Surrogate-model predictions

Task: estimate the ML-r²SCAN+rVV10 result for a copper(110) (Fm-3m)/silver(111) (Fm-3m) stack.
Answer: work of separation W_sep 2.68 J/m²

Q: What does ML-r²SCAN+rVV10 give for the interface between hafnium(0001) and zinc gallate (001) (remark: this method failed a lab check: a work of adhesion's change between two substrates)?
A: The work of separation W_sep is 3.17 J/m².